# Learned estimates of DFT results for possibly hypothetical materials

C₇H₈CuN₄Te₂ (space group P1̄)
functional: ML-r²SCAN+rVV10
E_coh: 4.59 eV per atom

S1 Te1 W3 (space group Fmmm)
functional: ML-r2SCAN
E_coh: 5.95 eV per atom

La-Cu-Zn compound LaCu₃Zn₂ (space group P6/mmm)
functional: ML-r2SCAN
E_coh: 3.29 eV per atom

Ge1 Nb3 Te1 (space group Cmcm)
functional: ML-r2SCAN
E_coh: 5.51 eV per atom

bismuth palladium oxide (Bi₃PdO₇) (space group C222₁)
functional: ML-r²SCAN+rVV10
E_coh: 3.93 eV per atom

potassium lutetium fluoride (K₃LuF₆) (space group P2₁/c)
functional: ML-r2SCAN
E_coh: 4.74 eV per atom

ScCo2H6 (space group P6/mmm)
functional: ML-r2SCAN
E_coh: 3.30 eV per atom

Ca3Pd7Ag2 (space group R-3m)
functional: ML-r2SCAN
E_coh: 3.93 eV per atom

zirconium niobium nitride (Zr₂Nb₁₂N) (space group P4mm)
functional: ML-r2SCAN
E_coh: 6.46 eV per atom

strontium chromium molybdenum oxide (Sr₃Cr₂MoO₉) (space group P23)
functional: ML-r2SCAN
E_coh: 5.67 eV per atom

yttrium titanium nitride (Y₂TiN₂) (space group P6₃/mmc)
functional: ML-r2SCAN
E_coh: 5.99 eV per atom

Sr-Pd-Sn-In compound Sr₂Pd₄Sn₃In (space group P4̄m2)
functional: ML-r2SCAN
E_coh: 3.94 eV per atom

titanium nickel silicide (TiNi₂Si₃) (space group P4/mmm)
functional: ML-r2SCAN
E_coh: 5.16 eV per atom

hafnium zirconium carbide (HfZr₂C₃) (space group I4/mmm)
functional: ML-r2SCAN
E_coh: 7.80 eV per atom

K1 N4 O4 Ti6 (space group P2₁/m)
functional: ML-r2SCAN
E_coh: 6.36 eV per atom

C1 N1 Nb2 (space group P4/mmm)
functional: ML-r2SCAN
E_coh: 7.26 eV per atom

Ba3 Ca1 N6 P2 (space group P3̄m1)
functional: ML-r2SCAN
E_coh: 4.71 eV per atom

Nb1 S7 Sb4 Sn2 Zr12 (space group Amm2)
functional: ML-r²SCAN+rVV10
E_coh: 5.77 eV per atom

Ge1 Pd2 Se6 Ta1 (space group P2₁/m)
functional: ML-r²SCAN+rVV10
E_coh: 4.29 eV per atom

In-W-Fe compound In₂WFe₃ (space group P3̄m1)
functional: ML-r2SCAN
E_coh: 4.19 eV per atom

Cd11As4Se5 (space group R-3m)
functional: ML-r2SCAN
E_coh: 2.21 eV per atom

aluminum zirconium nitride (Al₂ZrN₃) (space group Cmc2₁)
functional: ML-r2SCAN
E_coh: 6.07 eV per atom

cadmium palladium neptunium oxide (Cd₂PdNpO₆) (space group Immm)
functional: ML-r2SCAN
E_coh: 4.55 eV per atom

indium gallium iron germanide (In₃Ga₂Fe₅Ge₅) (space group Cmce)
functional: ML-r2SCAN
E_coh: 3.65 eV per atom